formula  symmetry  theory  r2SCAN-calculated average linear thermal expansivity at room temperature [ppm/K]
barium magnesium telluride BaMgTe2  Pnma  ML-r2SCAN, quasi-harmonic to first order  20.5